ML estimates for known or invented materials.

Q: What does ML-DFT (r2SCAN) give for BaGa12Fe7Ni2 in R-3?
A: The density of states at the Fermi level is 0.426 per eV per atom.

Q: What does ML-DFT (r2SCAN) give for NiPt2 in Cmcm, orthorhombic?
A: The density of states at the Fermi level is 1.01 per eV per atom.

Task: estimate the ML-DFT (r2SCAN) result for Ba3In4Pd2 in C2/m.
Answer: density of states at the Fermi level 0.568 per eV per atom

Task: estimate the ML-DFT (r2SCAN) result for Sr6Mg6V2Po2Pb in C2/m, monoclinic.
Answer: density of states at the Fermi level 0.411 per eV per atom